Estimates from a network trained on simulations for materials that may not exist.

Within ML-r²SCAN+rVV10 with HSE06 band edges, a F-for-Te substitution in CdBeTe2 (space group I-42d, tetragonal) (at the allowed chemical potentials that minimize its formation energy) (remark: further charges may be stable) is found to have a defect formation energy at the valence band maximum (q = -1) of 3.47 eV.
Sc vacancy in Ba2ScGaO5 (space group Ima2) (in the growth that favours it most) was studied in ML-r²SCAN with HSE06 band edges (remark: further charges may be stable), where its defect formation energy at the valence band maximum (q = -1) equals 5.17 eV.
Pa vacancy in Pa2O5 (space group C2/c) (in the growth that favours it most) was studied in ML-r²SCAN with HSE06 band edges (remark: further charges may be stable), where its defect formation energy at the valence band maximum (q = -1) equals 8.64 eV.
An Al-for-Si substitution in Ag2MgSiSe3S (space group Cm, monoclinic) (at the allowed chemical potentials that minimize its formation energy) was studied in ML-r²SCAN with HSE06 band edges (remark: further charges may be stable), where its defect formation energy at the valence band maximum (q = -1) equals 0.99 eV.
Al on Mg's site in Mg3CdTe4 (space group P-4m2) (in the growth that favours it most) was studied in ML-r²SCAN+rVV10 with HSE06 band edges (remark: further charges may be stable), where its defect formation energy at the valence band maximum (q = -1) equals 3.93 eV.
A Cl-for-O substitution in Mg5ZnO6 (space group C2/m, monoclinic) (at the allowed chemical potentials that minimize its formation energy) was studied in ML-r²SCAN with HSE06 band edges (remark: further charges may be stable), where its defect formation energy at the valence band maximum (q = -1) equals 11.15 eV.
Within ML-r²SCAN with HSE06 band edges, an O monovacancy in Co3ScO6 (space group R-3, rhombohedral) (at the allowed chemical potentials that minimize its formation energy) (remark: further charges may be stable) is found to have a defect formation energy at the valence band maximum (q = -1) of 4.93 eV.
Within ML-r²SCAN+rVV10 with HSE06 band edges, a Nb-for-Al substitution in ordered Ga0.875Al0.125Sb (space group F-43m, cubic) (at the allowed chemical potentials that minimize its formation energy) (remark: further charges may be stable) is found to have a defect formation energy at the valence band maximum (q = -1) of 3.07 eV.
Within ML-r²SCAN+rVV10 with HSE06 band edges, F on S's site in BaBi2S4 (space group Cmcm) (in the growth that favours it most) (remark: further charges may be stable) is found to have a defect formation energy at the valence band maximum (q = -1) of 2.63 eV.
Within ML-r²SCAN+rVV10 with HSE06 band edges, a H interstitial defect in Sr2SiSe4 (space group Ama2, orthorhombic) (at the allowed chemical potentials that minimize its formation energy) (remark: further charges may be stable) is found to have a defect formation energy at the valence band maximum (q = -1) of 3.76 eV.
A Br-for-Se substitution in ordered ZnTe0.5Se0.5 (space group P-4m2, tetragonal) (at the allowed chemical potentials that minimize its formation energy) was studied in ML-r²SCAN+rVV10 with HSE06 band edges (remark: further charges may be stable), where its defect formation energy at the valence band maximum (q = -1) equals 3.47 eV.
An O self-interstitial in CaCdSnO4 (space group Imma, orthorhombic) (at the allowed chemical potentials that minimize its formation energy) was studied in ML-r²SCAN with HSE06 band edges (remark: further charges may be stable), where its defect formation energy at the valence band maximum (q = -1) equals 4.80 eV.
Within ML-r²SCAN with HSE06 band edges, C on S's site in YCuTeS (space group P21/c) (in the growth that favours it most) (remark: further charges may be stable) is found to have a defect formation energy at the valence band maximum (q = -1) of 3.98 eV.
An As monovacancy in BeSnAs2 (space group I-42d, tetragonal) (at the allowed chemical potentials that minimize its formation energy) was studied in ML-r²SCAN with HSE06 band edges (remark: further charges may be stable), where its defect formation energy at the valence band maximum (q = -1) equals 2.33 eV.
Within ML-r²SCAN+rVV10 with HSE06 band edges, a K monovacancy in K2SnTe2S (space group Cmc21, orthorhombic) (at the allowed chemical potentials that minimize its formation energy) (remark: further charges may be stable) is found to have a defect formation energy at the valence band maximum (q = -1) of 1.68 eV.
Within ML-r²SCAN with HSE06 band edges, a H interstitial defect in Bi7Ta3O18 (space group P1, triclinic) (at the allowed chemical potentials that minimize its formation energy) (remark: further charges may be stable) is found to have a defect formation energy at the valence band maximum (q = -1) of 4.07 eV.
S on O's site in LaSb3O9 (space group Cmcm) (in the growth that favours it most) was studied in ML-r²SCAN with HSE06 band edges (remark: further charges may be stable), where its defect formation energy at the valence band maximum (q = -1) equals 6.73 eV.
A N-for-S substitution in Cu2CdGeTe2S2 (space group C2, monoclinic) (at the allowed chemical potentials that minimize its formation energy) was studied in ML-r²SCAN with HSE06 band edges (remark: further charges may be stable), where its defect formation energy at the valence band maximum (q = -1) equals 2.94 eV.
Within ML-r²SCAN with HSE06 band edges, an Al-for-Sn substitution in CaSnV2O8 (space group I-4m2, tetragonal) (at the allowed chemical potentials that minimize its formation energy) (remark: further charges may be stable) is found to have a defect formation energy at the valence band maximum (q = -1) of 4.07 eV.
Within ML-r²SCAN+rVV10 with HSE06 band edges, Sn on Bi's site in Sr2ZnBiP (space group P21/m) (in the growth that favours it most) (remark: further charges may be stable) is found to have a defect formation energy at the valence band maximum (q = -1) of 0.93 eV.
A Bi-for-O substitution in CuGaO2 (copper(I) gallium oxide) (space group R-3m, rhombohedral) (at the allowed chemical potentials that minimize its formation energy) was studied in ML-r²SCAN with HSE06 band edges (remark: further charges may be stable), where its defect formation energy at the valence band maximum (q = -1) equals 7.49 eV.
O on Sb's site in Ga2SbAs (space group P-4m2) (in the growth that favours it most) was studied in ML-r²SCAN+rVV10 with HSE06 band edges (remark: further charges may be stable), where its defect formation energy at the valence band maximum (q = -1) equals 2.41 eV.
S on Sn's site in SnSeS (space group P21/c) (in the growth that favours it most) was studied in ML-r²SCAN+rVV10 with HSE06 band edges (remark: further charges may be stable), where its defect formation energy at the valence band maximum (q = -1) equals 3.39 eV.
Within ML-r²SCAN with HSE06 band edges, an Al-for-Mg substitution in Ba2MgSi2O7 (dibarium magnesium disilicate) (space group C2/c, monoclinic) (at the allowed chemical potentials that minimize its formation energy) (remark: further charges may be stable) is found to have a defect formation energy at the valence band maximum (q = -1) of 7.54 eV.